Learned estimates of DFT results for known or invented materials:

| Formula | Symmetry | Method | Remark | Highest optical phonon frequency at Γ [cm-1] |
|---|---|---|---|---|
| KRhSeS | Immm | ML-r2SCAN+rVV10 | without LO-TO splitting | 355 |
| HfMgBe₂S₅ | Cmc2₁ | ML-r2SCAN+rVV10 | without LO-TO splitting | 621 |
| Ca7GdY3I14O48 | C2/c | ML-DFT-r2SCAN | without LO-TO splitting | 823 |
| Bi₂SrSe₄ | Cmcm | ML-r2SCAN+rVV10 | without LO-TO splitting | 191 |
| Hf₃SiSO₇ | P2₁/c | ML-PBE0 | without LO-TO splitting | 990 |
| Zn₂Gd₂O₅ | C2/m | ML-DFT-r2SCAN | without LO-TO splitting | 614 |
| Cs9Ga2FeSn4Ge12 | R3m | ML-DFT-r2SCAN | without LO-TO splitting | 279 |
| Mg₂₇Cu₆Si₂Pd₂S₃₆ | P-3m1 | ML-DFT-r2SCAN | without LO-TO splitting | 459 |
| Bi₃CuIn₂BaTeSe₁₀ | P-1 | ML-DFT-r2SCAN | without LO-TO splitting | 226 |
| Li6Co2O7 | R3m | ML-r2SCAN+U | without LO-TO splitting | 697 |
| BiZr₂LaO₇ | Cc | ML-DFT-r2SCAN | without LO-TO splitting | 752 |
| Be₂SrN₂ | I4/mcm | ML-DFT-r2SCAN | without LO-TO splitting | 1026 |